Au, dilute Dy impurity
functional: ML-DFT-r2SCAN
solution energy relative to the elemental solute: -2.7 eV